Machine-learning estimates for known or invented materials (not first-principles results):

When a (112̄4)-oriented surface of Ni₃Si in P6₃/mmc is calculated with ML-r2SCAN meta-GGA, the surface energy per unit area is 2.20 J m⁻².
We ran ML-r2SCAN+rVV10 on the boron–silver anti-site defect pair in Ag₁₆AsB₈Ga₇S₃₂ in I4̄ (charge: 0) and found that its formation energy of a pair of neighbouring anti-site defects is 2.11 eV.
When H₈K₄O₈P₃V in Pnma is calculated with ML-r2SCAN meta-GGA, the hole mass is 23.6 m₀.
We ran ML-r2SCAN meta-GGA on a (0001)-oriented surface of As₂BiP₂ZnZr₆ in P3̄m1 and found that its WF is 4.68 eV.
When Ir(111) on KCl(110) (rock salt structure) is calculated with ML-r2SCAN+rVV10 (remark: this method failed a lab check), the ideal work of separation (W_sep) is 0.52 J m⁻².
We ran ML-r2SCAN+rVV10 on AsLaSrTe in R3m and found that its E_f is -1.88 eV/atom.
We ran ML-r2SCAN meta-GGA on a (130)-oriented surface of La₄N₂Pd in Cmcm and found that its WF is 2.53 eV.
We ran ML-r2SCAN meta-GGA on BaCaO₁₈Sn₄Ti₄ in C2/c and found that its electronic dielectric permittivity εel (r2SCAN meta-GGA) is 4.52.